## ScRbO2 in Fd-3m
ML-r2SCAN meta-GGA results
elastic modulus (E): 120 GPa

## La2O2Te3I2 in P-3m1
ML-r2SCAN+rVV10 results
second-order elastic constant C13: 11 GPa